At the ML-DFT-r2SCAN level, Tl3Hf in contact with HfSiO4, interfacial oxygen 2 nm⁻² (remark: a learned potential made the glass) shows a rigid work of separation of 1.22 J m-2.